Predictions of a model fitted to DFT for possibly hypothetical materials (not simulated directly):

Ga6 Ir7 Zr4 (Im-3m)
functional: ML-r2SCAN meta-GGA
estimated VBM–CBM gap: 0.00 eV

CrThN2 (Pmmn)
functional: ML-r2SCAN meta-GGA
G-modulus: 116 GPa

CaBiO(PO4) (P21/c)
functional: ML-r2SCAN+rVV10
remark: without LO-TO splitting
highest-frequency Γ mode without LO–TO splitting: 1084 1/cm

(001) Be1 O3 Si1 surface (P-1), from the bulk band edges
functional: ML-r2SCAN meta-GGA
ionization energy: 8.48 eV

Ag1 B2 Mg2 Rh5 (P4/mbm)
functional: ML-r2SCAN meta-GGA
ΔEf: -0.43 eV per atom

amorphous Y/Ti-doped HfO2 (10 cation % Y and 6 cation % Ti)
functional: ML-r2SCAN with HSE06's shift
remark: a learned potential made the glass; this method failed a lab check
estimated Tauc gap: 4.59 eV

Rh2GaMg (Cmcm)
functional: ML-HSE06 hybrid DFT
estimated VBM–CBM gap: 0.00 eV

ZnF2(110) [P4_2/mnm] covered by BaO2H2(001) [P2_1/c]
functional: ML-r2SCAN+rVV10
remark: this method failed a lab check
work of separation: 0.83 J/m2

ordered GeTe0.25S0.75 (Pmn2_1)
functional: ML-r2SCAN+rVV10
me*: 0.37 m0

amorphous Si69Ta26Ti5 oxide
functional: ML-r2SCAN meta-GGA
remark: a learned potential made the glass
formation energy: -2.93 eV per atom

(100) Hf1 Sc5 Zr2 surface (Pbam)
functional: ML-r2SCAN meta-GGA
Ead of H using r²SCAN: -1.11 eV

Dy3BiO6 (C2/c), (010) surface
functional: ML-r2SCAN meta-GGA
specific surface energy: 0.84 J/m2

Mg3TeO6 (R-3), Co on Mg's site
functional: ML-HSE06 hybrid DFT
remark: further charges may be stable
E(0/−1) - E_VBM: 4.80 eV

FeP3S6 (P21/m), (10-1) surface, from the bulk band edges
functional: ML-r2SCAN+rVV10
ionization energy: 5.24 eV

(02-21) As1 Ca1 Ga1 Li1 S1 surface (R-3m)
functional: ML-r2SCAN+rVV10
ionization energy: 3.60 eV

Ga1 Nb1 O6 W1 (P2_1/c)
functional: ML-r2SCAN meta-GGA
estimated VBM–CBM gap: 0.67 eV